A fitted model's guesses for real and hypothetical materials (not first-principles results):

Task: estimate the ML-HSE06 hybrid DFT result for InAuFeTi (No. 119).
Answer: estimated energy gap 0.00 eV